Values estimated by a neural network for known or invented materials (not first-principles results).

ML-r2SCAN meta-GGA gives Sb in Ag at 550 K a free energy of grain boundary segregation of -0.17 eV.

ML-GGA-PBEsol predicts that InPt2Mg (Fm-3m) has a predicted E_gap of 0.00 eV.

ML-DD-RSH-CAM predicts that the tellurium vacancy in Ca2TeF2 (I4/mmm) (remark: further charges may be stable) has a (+/0) charge transition level above the VBM of 2.52 eV.

ML-r2SCAN meta-GGA predicts that V2AlC on Si(111), with segregated Ba has an interface energy of 0.57 J/m^2.

ML-r2SCAN+rVV10 predicts that cubic TiN(100) on an orthorhombic Ag3AsS4(010) substrate, fit 2 (remark: this method failed a lab check) has a work of separation of 1.06 J/m^2.

ML-r2SCAN meta-GGA gives Pt5Ru2Ni2Nb3Mg8 (I422) a bulk modulus K of 138 GPa.

ML-r2SCAN meta-GGA gives the Ti2Mg12HfN12(210) surface (Cmce) (from the bulk band edges) a valence band maximum below the vacuum level of 4.02 eV.

ML-r2SCAN with HSE06 band edges gives MoRh3 on In2AsP(110) (remark: this method failed a lab check) a barrier height Φ_Bn of -0.05 eV.

ML-HSE06 hybrid DFT predicts that a sulfur dopant on a fluorine site in HfBa3F10 (Cmcm) (remark: further charges may be stable) has a (0/-) charge transition level above the VBM of 4.49 eV.

ML-r2SCAN meta-GGA predicts that Th3CO2 (C2/c) has a resistivity ρ at 300 K of 26.0 uOhm cm.

ML-HSE06 hybrid DFT gives Ba2La2Cu2Zr2O11 (P4/mmm) an ε_inf of 4.57.

ML-HSE06 + SOC predicts that the CdS/In0.4375Al0.4375Ga0.125As heterojunction, coherently strained to (001)-oriented GaAs (remark: this method failed a lab check) has a conduction-band offset (In0.4375Al0.4375Ga0.125As minus CdS) of 0.68 eV.

ML-r2SCAN meta-GGA gives V4Li2BaO12 (P4/nbm) a hole eff. mass of 6.1 m0.

ML-HSE06 hybrid DFT gives non-crystalline Si-Ta-O-N (cation ratio Si:Ta = 86:14, N/(N+O) = 0.31) (remark: a learned potential made the glass) a predicted gap with tail states of 3.41 eV.

ML-r2SCAN meta-GGA predicts that amorphous SiO2/HfO2 with an oxide layer of 75% Ga and 25% Nd (remark: a learned potential made the glass; this method failed a lab check; the HfO2 is largely crystalline) has a threshold voltage shift ΔV_th of -0.122 V.

ML-r2SCAN+rVV10 gives the AgCrNbHf(10-13) surface (P-6m2) a work function of 3.94 eV.